Estimated by a model fitted to DFT

With ML-estimated HSE06, we obtain for a complex of a Cd atom occupying a Zr site and a Mn interstitial in monoclinic ZrO2 (remark: shallow levels aren't counted) a transition level above valence band (+1/0) of 2.47 eV.

Calculations on diffusing Ga interstitials with charge +1 in zinc-blende ZnS with ML-predicted HSE06 yield an energy barrier for diffusion (excluding formation) of 1 eV.

With ML-predicted HSE06, we obtain for Hf on Zn's site next to Si on Zn's site in wurtzite ZnO a binding energy when E_F lies at mid-gap of -1.67 eV.

Calculations on Na on Si's site next to Sn on Si's site in quartz (SiO2) in P3221 with surrogate HSE06 (remark: shallow levels aren't counted) yield a position of the -2/-3 level above the VBM of 4.12 eV.

With ML-predicted HSE06, we obtain for Pt_int with charge +2 in GaP (zinc-blende) a migration barrier of 1.1 eV.

Calculations on S substituting for C beside Mg replacing a Si atom in 4H-SiC with estimated HSE06 yield an equilibrium binding energy at mid-gap of 2.67 eV.

Calculations on the C interstitial next to the Al-on-Mg substitution in rock-salt MgO with surrogate HSE06 (remark: shallow levels aren't counted) yield a transition level above valence band (+2/+1) of 2.86 eV.

Calculations on the +2 state of diffusing S interstitials in YF3 in Pnma (orthorhombic) with ML-estimated HSE06 yield a migration enthalpy of 1.3 eV.

With ML-HSE06, we obtain for the 1NN complex of a single Ag atom replacing Hf with one H atom in an interstitial position in baddeleyite-type HfO2 a binding energy (positive if they attract) (Ag_Hf(0) + H_i(+1) → Ag_Hf–H_i(+1)) of 0.54 eV.

With ML-HSE06, we obtain for a vacant zinc site paired with an oxygen interstitial in InGaZnO4 in P2/m (an ordered alloy) a binding energy (positive if they attract) (v_Zn(-1) + O_i(0) → v_Zn–O_i(-1)) of 1.63 eV.

Calculations on the nearest-neighbour pair of B at a site normally held by N and the Ti_B substitutional defect in bulk hexagonal BN with estimated HSE06 yield a binding energy, neutral complex from neutral partners of 1.75 eV.

With ML-estimated HSE06, we obtain for P replacing a Si atom paired with Re substituting for Si in β-Si3N4 (remark: shallow levels aren't counted) a +1/0 thermodynamic level (from VBM) of 3.36 eV.

With ML-predicted HSE06, we obtain for the O_Se-H_i pair in zinc-blende ZnSe (remark: shallow levels aren't counted) a transition level above valence band (+1/-1) of 1.86 eV.

Calculations on the La-on-Ga substitution adjacent to Si at a site normally held by N in α-GaN with ML-HSE06 yield an energy gain upon La_Ga(0) + Si_N(0) → La_Ga–Si_N(0) of 0.15 eV.

With ML-estimated r2SCAN, we obtain for the +4 state of Ru_int in Y3Al5O12 in Ia-3d (garnet) a long-range migration barrier of 1.51 eV.

Calculations on the +1 state of Bi in interstitial configuration in MoS2 in P63/mmc (bulk 2H) with ML-estimated r2SCAN yield a rate-limiting migration barrier of 1.26 eV.

Calculations on a nearest-neighbor pair of a Li_i interstitial and a Sr_Hf substitution in Hf0.5Zr0.5O2 in hafnia's polar orthorhombic form, with Hf and Zr in alternate (001) planes with ML-HSE06 (remark: shallow levels aren't counted) yield a ε(+2/+1) referenced to the valence band edge of 0.55 eV.

Calculations on Mg on Ga's site next to Zr on Ga's site in zinc-blende GaAs with estimated HSE06 yield a binding energy, neutral complex from neutral partners of 1.65 eV.

With estimated HSE06, we obtain for the Y-on-Al substitution directly beside the Sc_Al substitutional defect in wurtzite AlN (remark: shallow levels aren't counted) a depth of the 0/-1 level below the CBM of 0.12 eV.

With estimated HSE06, we obtain for a vacancy of Sc next to interstitial Cu in cubic Sc2O3 in Ia-3 a binding energy for v_Sc(0) + Cu_i(+2) → v_Sc–Cu_i(+2) of 1.77 eV.

With ML-predicted HSE06, we obtain for Al on Si's site next to Fe on Zr's site in zircon, ZrSiO4 a complex binding energy for total charge +1 of 0.66 eV.

With ML-estimated HSE06, we obtain for interstitial B atoms in the +1 charge state in bulk 2H-WSe2 a long-range migration barrier of 1.17 eV.

With ML-HSE06, we obtain for an extra C atom between lattice sites and Be on the Si sublattice on neighbouring sites in silicon a binding energy at E_F = mid-gap of 1.65 eV.

Calculations on Si replacing an O atom next to an Y_Ti substitution in anatase TiO2 with estimated HSE06 yield a binding energy associated with Si_O(-1) + Y_Ti(-1) → Si_O–Y_Ti(-2) of -0.14 eV.

With ML-HSE06, we obtain for the Ga_Be-Hf_Be complex in wurtzite BeO in P63mc a complex binding energy, Ga_Be(+1) + Hf_Be(0) → Ga_Be–Hf_Be(+1) of 1.4 eV.

Calculations on Fe on Y moving with a neighbouring V_Y in charge state -3 in YOF (rhombohedral) with ML-HSE06 yield a migration barrier of 2.86 eV.

Calculations on one Si atom in place of a host W atom adjacent to one Ga atom in place of a host S atom in bulk 2H-WS2 with ML-HSE06 yield an energy released by the reaction Ga_S(0) + Si_W(0) → Ga_S–Si_W(0) of 1.26 eV.

Calculations on the Cl_i defect adjacent to a single Cl atom replacing O in cuprite Cu2O with ML-predicted HSE06 yield a reaction energy gain for Cl_O(+1) + Cl_i(-1) → Cl_O–Cl_i(0) of 0.99 eV.

Calculations on a single Fe atom replacing Ga and a single C atom replacing Sb on neighbouring sites in zinc-blende GaSb with estimated HSE06 yield a binding energy at E_F = the conduction band's bottom of -0.16 eV.

With ML-HSE06, we obtain for diffusing Pd interstitials in the +1 charge state in Ge (diamond-cubic) a migration barrier of 0.15 eV.

Calculations on the O_N-Y_Si complex in Si2N2O in Cmc21 with surrogate HSE06 yield a binding energy in the neutral charge state of 5.59 eV.

With ML-estimated HSE06, we obtain for Br replacing an O atom paired with S on the O site in theta-Al2O3 (remark: shallow levels aren't counted) a charge transition level (+1/-1) below the conduction band minimum of 0.54 eV.